Crystal  Space group  Method  Largest atomic moment [μB]
TaTi₃Zn₇In₁₆Co₂₁  P6/mmm, no. 191  ML-r2SCAN  1.6
CuGeO₂  P4₂/mmc, no. 131  ML-r2SCAN+U+rVV10  0.6